Surrogate-model predictions for possibly hypothetical materials (not calculations).

Ba3CaPt4Au2 [P-6m2] was studied in ML-DFT-r2SCAN, where its plasma frequency ω$_{p}$ equals 2.69 eV.
NaIn2NpCl6 [C2/m] was studied in ML-r2SCAN+rVV10, where its electron band mass equals 2.16 m0.
amorphous tungsten-selenium (14 at.% W and 86 at.% Se) was studied in ML-r2SCAN+rVV10 (remark: a learned potential made the glass), where its tensile modulus equals 15.9 GPa.
Within ML-r2SCAN+rVV10 with HSE06 band edges, orthorhombic InS (010) on α-CaF$_{2}$ (111) is found to have a valence band discontinuity ΔE$_{v}$ (positive if higher in the film) of 4.25 eV.
Sc$_{3}$AgMg$_{2}$(111) surface [P4/mmm] was studied in ML-DFT-r2SCAN, where its work function equals 3.47 eV.
a β-(Al$_{x}$Ga$_{1-x}$)$_{2}$O$_{3}$ (x = 0.25)/β-Al$_{x}$In$_{1-x}$GaO$_{3}$ (x = 0.75) heterostructure grown on β-Al$_{2}$O$_{3}$(010) was studied in an ML model of a dielectric-dependent hybrid + spin-orbit coupling (remark: this method failed a lab check), where its valence band discontinuity ΔE$_{v}$ (positive if higher in the first layer) equals 0.01 eV.
A dilute Ga impurity in Al [Fm$\bar{3}$m] was studied in ML-DFT-r2SCAN, where its solution enthalpy referenced to the pure solute element equals 0.30 eV.
the MoSi$_{2}$ (110)/1L-HfS$_{2}$ contact was studied in ML-r2SCAN+rVV10, where its W$_{ad}$ (unrelaxed) equals 0.76 J m-2.